These calculated values have been blurred a little, so none is exact

At the approximate HSE06 level, an oxygen atom occupying a phosphorus site paired with a hydrogen atom at an interstitial site in zinc-blende GaP shows a binding energy of the pair in charge state 0 of 2.27 eV.
According to approximate HSE06, a single Ti atom replacing Hf and substitutional Al on the Zr site on neighbouring sites in HfZrO4 [Pc] (an ordered alloy) has a binding energy (positive if they attract) (Al_Zr(-1) + Ti_Hf(-2) → Al_Zr–Ti_Hf(-3)) of -0.09 eV.
At the approximate HSE06 level, a complex of Al substituting for Ga and a Zn_Ga substitution in β-Ga2O3 [C2/m] shows a pair binding energy for a Fermi level at mid-gap of 0.25 eV.
At the approximate HSE06 level, the V_Be-H_i complex in wurtzite BeO shows a stabilization energy of the pair in v_Be(-2) + H_i(-1) → v_Be–H_i(-3) of -0.61 eV.
According to approximate HSE06, Ta at a site normally held by Hf paired with substitutional Sc on the Hf site at nearest-neighbour distance in monoclinic HfO2 (remark: the host may rearrange around Sc_Hf(+1)) has a binding energy when E_F lies at the host's own trapped hole's level of 0.17 eV.
At the approximate HSE06 level, Ti on Si's site next to interstitial O in 4H-SiC [P63mc] shows a charge-neutral pair binding energy of 0.93 eV.
According to approximate HSE06, the Ga_Si-Ga_Si pair in zinc-blende SiGe (an ordered alloy) has a pair binding energy at total charge 0 of 0.04 eV.
At the approximate HSE06 level, the first-neighbour pair formed by S occupying one Si site and a single S atom replacing Si in silicon shows a E_B (neutral) of 2.24 eV.